N19H20Cr [P-1]; ML-HSE06; predicted band gap Eg 4.02 eV
YBiB12H12O5 [P4/mmm, No. 123]; ML-HSE06; predicted band gap Eg 3.36 eV
Li3Y3HfS8 [P2_12_12_1, No. 19]; ML-DD-r2SCANH with spin-orbit coupling; predicted band gap Eg 3.24 eV
La3Zn2In8AgPt8 [I-4m2, No. 119]; ML-HSE06; predicted band gap Eg 0.00 eV
BaZnPtTe3 [Pmn2_1, No. 31]; ML-HSE06; predicted band gap Eg 0.86 eV
WNb2Te14 [C2, No. 5]; ML-HSE06+D3; predicted band gap Eg 0.58 eV
ordered Sn0.5Si0.5 [P6_3mc, No. 186]; ML-HSE06; predicted band gap Eg 0.76 eV
Ag2SO4 [Cmcm]; ML-HSE06; predicted band gap Eg 3.00 eV
Tl2CuBr8 [C2/m, No. 12]; ML-HSE06; predicted band gap Eg 1.70 eV
CaZr5Mo2O17 [P222, No. 16]; ML-HSE06; predicted band gap Eg 3.91 eV
CsLi2AsSe4 [Ama2]; ML-HSE06; predicted band gap Eg 2.12 eV
β-bismuth orthoniobate; ML-HSE06; predicted band gap Eg 3.84 eV
CsRb4TeS2 [Pbam, No. 55]; ML-HSE06 with spin-orbit coupling; predicted band gap Eg 1.71 eV
Fe(BrO3)2·2H2O [P2_1/c, No. 14]; ML-HSE06; predicted band gap Eg 3.16 eV
Na3Cu2Si3AgS9 [P21/c]; ML-HSE06; predicted band gap Eg 3.33 eV
lithium bichromate (Li2Cr2O7) [C2/c, No. 15]; ML-HSE06; predicted band gap Eg 3.92 eV